Estimates, from a fitted model

# ML-estimated energy gap [electronvolts]; ML-estimated static permittivity; ML-estimated bulk modulus K [gigapascals]; ML-estimated highest Raman-active frequency [cm⁻¹]
Rb₁.₈Se₀.₉₈Te₀.₀₂: 2.44, 6.1, 17, 113
Al₀.₂₆In₀.₇₄N: 1.84, 11, 150, 705
BO3: 4.78, 2.9, 15, 1581
Sr₁.₄Ba₀.₆CaMoO₆: 2.76, 21, 110, 803
Li₂NiSn₂.₉₇Si₀.₀₃S₈: 1.34, 14, 49, 406
Li₂SnAs₂Se₆: 1.32, 24, 27, 331
Al0.12Ga0.323Fe0.057In0.5P: 1.70, 13, 76, 409
hexagonal Mo₂SeO₃ (space group P6₃/mmc): 1.61, 14, 100, 660
BaO₃: 3.66, 11, 60, 971
AgBr₀.₈₅Cl₀.₁₅: 2.51, 12, 40, 120
Mo₂Ca₃P₄O₁₉: 3.41, 9, 70, 1222
SiC₀.₉₄N₀.₀₆: 2.69, 10, 210, 913
orthorhombic SnCdSrS₄ (space group Ama2): 2.71, 10, 37, 366
Hg₀.₇Cd₀.₃O: 2.00, 10, 61, 641
NiCaSiO₄: 4.51, 9, 120, 966
InAs₀.₅₉Sb₀.₄₁: 0.13, 16, 55, 216